These calculated values have been blurred a little, so none is exact.

Using approximate HSE06, we find that the segregation energy from bulk Si for P substituting for Ge or Si at the Si0.5Ge0.5/Si(001) heterointerface (at a coverage of 1.69 × 10¹⁴ atoms cm⁻²) (remark: the alloy is an ordered stand-in) is -0.02 eV.
As for a Ti(10-10) contact to ML PdS2 (remark: the sheet didn't stay whole), the unrelaxed interfacial cleavage energy with approximate r2SCAN+rVV10 comes out at about 7.1 J m-2.
The migration energy (E_m) for three-dimensional transport for diffusion of oxygen-site carbon via oxygen vacancies in zircon-type ZrSiO4 (I41/amd, tetragonal, -2 charge state), according to approximate HSE06, is about 4.39 eV.
With exchange and correlation described by approximate HSE06, the migration energy (E_m) for three-dimensional transport for zirconium hopping between interstitial positions in wurtzite beryllium oxide (P63mc, hexagonal, +4 charge state) (remark: In r2SCAN a form with the displaced host atom further from the guest, or the host further rearranged, lies up to 0.1 eV below the lowest compact form) is about 2.06 eV.
If approximate r2SCAN is used for diffusion of tungsten-site palladium via tungsten vacancies in bcc tungsten (Im-3m, cubic), the resulting migration energy (E_m) for three-dimensional transport is 1.4 eV.
Using approximate HSE06+SOC, we find that the energy change on segregation from the bulk for the boron impurity occupying silicon site 1 in plane 3, surrounded by 4 Si, at an amorphous Ti0.50Si0.50 contact on silicon (sample 10) is -0.75 eV.
For the W_sep for a film of Sb(0001) on CaMoO4(001) (scheelite type) (remark: this method failed a lab check: a work of adhesion's change between two substrates), the approximate r2SCAN+rVV10 value is about 0.12 J m-2.
Applied to La migration by the vacancy mechanism in YOF (R-3m, rhombohedral, on Y's site, paired with a vacancy of Y, charge -3), approximate r2SCAN gives the energy barrier for migration within the (0 0 1) plane as about 3.4 eV.
At the approximate HSE06+SOC level, the energy change on segregation from the bulk for Si-site Ga at the junction of amorphous Ti0.50(Si,Ge)0.50 with Si0.5Ge0.5 (wide sample no. 6, plane 2, site no. 3, local environment: 2 Ge, 2 Si) is about -0.18 eV.
